Im-3m W(100) on a P63/mmc Ho(10-10) substrate by ML-r2SCAN+rVV10 -> CPD 0.92 eV
CSiV2 [P63/mmc] by ML-DFT-r2SCAN -> estimated E_g^SOC 0.01 eV
HfZrGeO6 [P321] by ML-DFT-HSE06 -> clamped-ion polarisability 12.4 Å³ per formula unit
PaPu3S8Tl3 [R-3m] by ML-DFT-r2SCAN -> frequency of the highest phonon mode 293 1/cm
ordered Ga0.75Al0.25P [I-42m], Mg-on-Al substitution by ML-DFT-HSE06 (remark: further charges may be stable) -> trap depth E_c − E_t (0/-) 2.25 eV
Sc4V2O [I4/mmm] by ML-DFT-r2SCAN -> compressional wave velocity 6.38 km s⁻¹
NaK3SiO4 [I41/a], N on O's site, in the growth that favours it most by ML-r2SCAN with HSE06 band edges (remark: further charges may be stable) -> E_f(q = -1, E_F = E_VBM) 4.69 eV
GaSc2Ti [Fm-3m] by ML-DFT-r2SCAN -> interband imaginary permittivity ε″ at 0.5 eV 30.9
O4SSr [P21/c], temperature: 300 K by ML-DFT-r2SCAN -> median mean free path of heat carriers 8.3 nm
ClF6HfO4P [P21] by ML-r2SCAN + SOC -> r²SCAN energy gap with spin-orbit interaction 3.15 eV
Mn3Pd2Zn [P4/mmm] by ML-DFT-r2SCAN -> elastic modulus c11 179 GPa
ZnP2 [P41212] by ML-DFT-r2SCAN -> m*_pol (electron) 0.70 m0
As2AuBa [Cmcm] by ML-r2SCAN+rVV10 -> small-sphere absorption in water over the 700–1350 nm range 7.18 μm²/μm³
CaFe9 [Cmcm] by ML-DFT-r2SCAN -> largest atomic magnetic moment 2.95 Bohr magnetons
AlP3Si [Pnma], Se-on-P substitution, in the growth regime where the defect forms most readily by ML-r2SCAN with HSE06 band edges (remark: further charges may be stable) -> E_f(q = -1, E_F = E_VBM) 2.50 eV
Ba5Bi2O8 [I4/mmm] by ML-DFT-HSE06 -> clamped-ion polarisability 41.7 Å³ per formula unit